Formula & Space group & Theory & Lead of parallel spins over the best other order [meV per magnetic atom] \\
\hline
CoAgSe & P2/m & ML-r2SCAN & -15 \\